Estimated by a model fitted to DFT

According to ML-estimated r²SCAN+rVV10, MgMoO₄(110) [C2/m] on top of InSe(0001) [P6₃/mmc] has a separation work of 0.23 J m-2.